In place of calculations or measurements, all entries below give a machine-learned model's estimate of what the named method would yield. Some random noise has been added.

For RuAl(110) in contact with LaAlO3(10-14) (rhombohedral perovskite structure) across an interface containing 7.4e14 N atoms per square centimetre (remark: not checked against measurements), ML-predicted r²SCAN gives the relaxed work of separation (cost per unit area of detaching the film, with the impurity on the more favourable face) as about 1.7 J/m2.
In the case of the Co_Si–La_Si complex in diamond cubic elemental silicon (Fd-3m), the binding energy Eb for neutral pair from neutral constituents (> 0 is attractive) from ML-predicted HSE is about 1.9 eV.
ML-predicted HSE puts the binding energy for the nearest-neighbour pair of a single As atom replacing Mo and Mg on the Te sublattice in 1L MoTe2 (remark: all defects neutral) at 1.7 eV.
Q: What is the ML-predicted HSE association energy (positive = bound) for neutral defects for the (Se_Ge + Pt_Si) complex in zinc blende SiGe (ordered alloy)? A: about 1.93 eV.
When the Mg(0001)/W-terminated W2B(001) (CuAl2 structure) junction incorporating 4.9e14 S atoms per square centimetre (remark: this method has passed no lab check, and failed one on pairs that react) is treated with ML-predicted r2SCAN+rVV10, the film-substrate work of separation (including relaxation, with the impurity remaining on the surface where it is more stable) is about 1.56 J/m2.
For reference, the ML-predicted HSE E_bind (neutral defects, positive if bound) for the Co–Ni complex (Co_i–Ni_Ge) in germanium is 0.85 eV.
For the interstitial-to-cluster binding energy for the dopant-decorated vacancy Se3V in Si-I after capturing B at an interstitial site (remark: all defects neutral), the ML-predicted HSE value is 1.3 eV.
Using ML-predicted r2SCAN+rVV10, we find that the work of separation (relaxed separated slabs minus the joined interface, per unit area, with the impurity on its preferred side) for an overlayer of Mg(0001) on W-terminated W2B(001) (CuAl2 structure) with F at an areal density of 9.2 nm^-2 at the buried interface (remark: this method has passed no lab check, and failed one on pairs that react) is 2.1 J/m2.
The ML-predicted HSE prediction for the interstitial trapping energy (energy before capture minus energy after, neutral charge states throughout) of the S4V cluster in diamond-cubic Ge (Fd-3m) after capturing one Fe atom in an interstitial position is 1.8 eV.
Using ML-predicted HSE, we find that the binding energy (positive if they attract) (between neutral defects) for the bromine-vacancy pair ($\mathrm{Br_{Si}}$–$\mathrm{Vac_{Si}}$) in zinc-blende Si$_{0.5}$Ge$_{0.5}$ (F-43m, No. 216, long-range-ordered alloy) is 2.55 eV.
The work of separation after relaxation that ML-predicted r²SCAN assigns to the interface between Mg(0001) and TiB(210) (FeB structure) containing 0.89 ML of Zr (remark: not checked against measurements) is about 1.6 J/m2.
Note that the ML-predicted r²SCAN work of separation after relaxation for a layer of Cu(111) on a substrate of Pd2Si(0001) (Fe2P structure) with C at a dose of 1.1e15 cm^-2 sandwiched between them (remark: not checked against measurements) is 1.13 J/m2.
The interface segregation energy (referenced to the dopant inside the semiconductor, negative if the best interface site attracts it) for the Cr interstitial at the junction of Lu and SiGe(110) (remark: an idealized interface), according to ML-predicted r²SCAN, is -2.7 eV.
Property: pairing energy for neutral pair from neutral constituents (positive = bound); system: an As-for-Ca substitution next to an interstitial Na atom in cubic CaF2 (Fm-3m); ML-predicted HSE value: about 1.39 eV.
Here the association energy (neutral defects, energy cost of separating the pair) for a vacancy of C next to Sr on Si's site in 3C-SiC (F-43m) is given by ML-predicted HSE as 5.0 eV.
For reference, the ML-predicted HSE binding energy of the complex (neutral defects, energy cost of separating the pair) for Se on N's site next to interstitial Cr in beta-Si3N4 (P63/m) is 0.21 eV.
The ML-predicted HSE result for the binding energy (positive if they attract) (between neutral defects) of the Ti_i-Ti_i associate in bixbyite diindium trioxide is -0.9 eV.
